In₄CuAu₃ [Pnnm] | ML-r2SCAN (remark: probably metallic, and in good metals electrons carry most of the heat) | minimum lattice thermal conductivity: 0.437 W/(m K)
Sc₂FeGa₃Si₄ [P-4m2] | ML-r2SCAN (remark: probably metallic, and in good metals electrons carry most of the heat) | minimum lattice thermal conductivity: 1.07 W/(m K)
Pr₁₀C₄I₁₅ [P-1] | ML-r2SCAN+rVV10 (remark: probably metallic, and in good metals electrons carry most of the heat) | minimum lattice thermal conductivity: 0.300 W/(m K)
Ca₄Ni [I4₁/amd] | ML-r2SCAN (remark: probably metallic, and in good metals electrons carry most of the heat) | minimum lattice thermal conductivity: 0.500 W/(m K)
Rb₂Y(CO₃)₂(OH) [P-1] | ML-r2SCAN+rVV10 | minimum lattice thermal conductivity: 0.777 W/(m K)
Mn₃CoRh₂Si₃ [Amm2] | ML-r2SCAN (remark: probably metallic, and in good metals electrons carry most of the heat) | minimum lattice thermal conductivity: 1.33 W/(m K)
La₂Ga₂Sn₂C [C2/m] | ML-r2SCAN (remark: probably metallic, and in good metals electrons carry most of the heat) | minimum lattice thermal conductivity: 0.572 W/(m K)
Ca₂GeSe₄ [I-42m] | ML-r2SCAN+rVV10 | minimum lattice thermal conductivity: 0.346 W/(m K)
Hf₂Ti₃Sn₅O₁₅ [Pmm2] | ML-r2SCAN | minimum lattice thermal conductivity: 0.90 W/(m K)
HfRhSi [Pnma] | ML-r2SCAN (remark: probably metallic, and in good metals electrons carry most of the heat) | minimum lattice thermal conductivity: 1.05 W/(m K)
Co₅Rh [C2/m] | ML-r2SCAN (remark: probably metallic, and in good metals electrons carry most of the heat) | minimum lattice thermal conductivity: 1.33 W/(m K)
Y₃Mn₂Pt₇ [R-3m] | ML-r2SCAN (remark: probably metallic, and in good metals electrons carry most of the heat) | minimum lattice thermal conductivity: 0.713 W/(m K)
Cr₈Se₃SO₈ [Pbcn] | ML-r2SCAN | minimum lattice thermal conductivity: 1.25 W/(m K)
YMgSn₃ [Pbcm] | ML-r2SCAN (remark: probably metallic, and in good metals electrons carry most of the heat) | minimum lattice thermal conductivity: 0.500 W/(m K)
TaIr₂Cu [P4/mmm] | ML-r2SCAN (remark: probably metallic, and in good metals electrons carry most of the heat) | minimum lattice thermal conductivity: 0.97 W/(m K)
Mn₄AlNi₂Ge₄ [Pmma] | ML-r2SCAN (remark: probably metallic, and in good metals electrons carry most of the heat) | minimum lattice thermal conductivity: 1.08 W/(m K)
Mn₂CuRu [Imm2] | ML-r2SCAN (remark: probably metallic, and in good metals electrons carry most of the heat) | minimum lattice thermal conductivity: 1.07 W/(m K)
Sc₂SnSe [R-3m] | ML-r2SCAN (remark: probably metallic, and in good metals electrons carry most of the heat) | minimum lattice thermal conductivity: 0.691 W/(m K)
Li₂ScGaTe₄ [I-4] | ML-r2SCAN+rVV10 | minimum lattice thermal conductivity: 0.311 W/(m K)
Ba₅CaSb₄ [C2/m] | ML-r2SCAN+rVV10 | minimum lattice thermal conductivity: 0.272 W/(m K)
Na₃SmPdSF₈ [P-1] | ML-r2SCAN | minimum lattice thermal conductivity: 0.817 W/(m K)
Mg2Cd3Te5 [I-4m2] | ML-r2SCAN+rVV10 | minimum lattice thermal conductivity: 0.355 W/(m K)
Ba₃(AlO₃)₂ [C2/m] | ML-r2SCAN | minimum lattice thermal conductivity: 0.817 W/(m K)
AgCuIn10Se16 [P-4m2] | ML-r2SCAN | minimum lattice thermal conductivity: 0.446 W/(m K)
Ba₈ZnPd₃ [R-3m] | ML-r2SCAN+rVV10 (remark: probably metallic, and in good metals electrons carry most of the heat) | minimum lattice thermal conductivity: 0.200 W/(m K)
Mn₃Co₃Cu₃Ni₅Ge₇ [Pmma] | ML-r2SCAN (remark: probably metallic, and in good metals electrons carry most of the heat) | minimum lattice thermal conductivity: 1.15 W/(m K)
La₂AuCu₃ [Imm2] | ML-r2SCAN (remark: probably metallic, and in good metals electrons carry most of the heat) | minimum lattice thermal conductivity: 0.411 W/(m K)
Ti2InAs2RhO9 [Cc] | ML-r2SCAN+U | minimum lattice thermal conductivity: 0.96 W/(m K)
Zn3Hg3Sb2I3Br3 [Pm] | ML-r2SCAN+rVV10 | minimum lattice thermal conductivity: 0.247 W/(m K)
BaRu₂Si₂Cd [Cm] | ML-r2SCAN (remark: probably metallic, and in good metals electrons carry most of the heat) | minimum lattice thermal conductivity: 0.679 W/(m K)
ThZrS4 [P-6m2] | ML-r2SCAN+rVV10 | minimum lattice thermal conductivity: 0.522 W/(m K)
Sr₃Fe₄ [Fdd2] | ML-r2SCAN+rVV10 (remark: probably metallic, and in good metals electrons carry most of the heat) | minimum lattice thermal conductivity: 0.457 W/(m K)